Properties predicted by machine learning

With ML-r²SCAN+rVV10, we obtain for an orthorhombic PbBi2S4(001)/cubic lead titanate (100) stack (remark: this method failed a lab check) a work of interfacial separation of 0.78 J m⁻². Calculations on a tetragonal bismuth oxyselenide (101)/monoclinic scandium tantalate (11-1) stack with ML-r²SCAN+rVV10 (remark: this method failed a lab check) yield a work of interfacial separation of 0.64 J m⁻². Calculations on a tetragonal Sr2Nb5O9(001)/tetragonal lead titanate (210) stack with ML-r²SCAN+rVV10 (remark: this method failed a lab check) yield a work of interfacial separation of 2.07 J m⁻². Calculations on a hexagonal aluminum nitride (10-10)/cubic TbNiSb(110) stack with ML-r²SCAN+rVV10 (remark: this method failed a lab check) yield a work of interfacial separation of 1.74 J m⁻². With ML-r²SCAN+rVV10, we obtain for a titanium disilicide (010) (Fddd)/cubic ceria(110) stack, fit 2 (remark: this method failed a lab check) a work of interfacial separation of 2.13 J m⁻². Calculations on a cubic titanium nitride (100)/perovskite yttrium chromite (001) stack with ML-r²SCAN+rVV10 (remark: this method failed a lab check) yield a work of interfacial separation of 2.06 J m⁻². With ML-r²SCAN+rVV10, we obtain for a trigonal tantalum hemicarbide (0001)/monoclinic AlWO4(20-1) stack (remark: this method failed a lab check) a work of interfacial separation of 2.73 J m⁻². With ML-r²SCAN+rVV10, we obtain for a bcc radium(110)/trigonal hafnium disulfide (0001) stack (remark: this method failed a lab check) a work of interfacial separation of 1.40 J m⁻². Calculations on Pbcn V2C(010) on I4/mmm SnF4(001) with ML-r²SCAN+rVV10 (remark: this method failed a lab check) yield a work of interfacial separation of 2.58 J m⁻². Calculations on a cubic gallium nitride (110)/cubic TbNiSb(100) stack with ML-r²SCAN+rVV10 (remark: this method failed a lab check) yield a work of interfacial separation of 1.84 J m⁻². Calculations on a fcc aluminum(110)/β-YSF(0001) stack with ML-r²SCAN+rVV10 (remark: this method failed a lab check) yield a work of interfacial separation of 0.62 J m⁻². With ML-r²SCAN+rVV10, we obtain for a tetragonal titanium aluminide (110)/pyrite-type palladium diarsenide (100) stack (remark: this method failed a lab check) a work of interfacial separation of 2.54 J m⁻². With ML-r²SCAN+rVV10, we obtain for a cubic cobalt monosilicide (111)/orthorhombic Rb2PtS2(013) stack (remark: this method failed a lab check) a work of interfacial separation of 1.27 J m⁻². Calculations on P-3m1 PtSe2(0001) on Pmc21 AlInN2(100) [wurtzite (11-20)] with ML-r²SCAN+rVV10 (remark: this method failed a lab check) yield a work of interfacial separation of 0.58 J m⁻². Calculations on a tetragonal zirconia(101)/tetragonal molybdenum dioxide (100) stack with ML-r²SCAN+rVV10 (remark: this method failed a lab check) yield a work of interfacial separation of 1.77 J m⁻². With ML-r²SCAN+rVV10, we obtain for a hexagonal nickel antimonide (0001)/cubic ScNiSb(110) stack (remark: this method failed a lab check) a work of interfacial separation of 2.69 J m⁻².